Machine-learning estimates, not calculations

hcp Er(10-10) on a chalcopyrite CaGeN<sub>2</sub>(001) substrate / ML-estimated r²SCAN+rVV10 (remark: this method failed a lab check: work of separation) / interface separation energy: 3.2 J/m2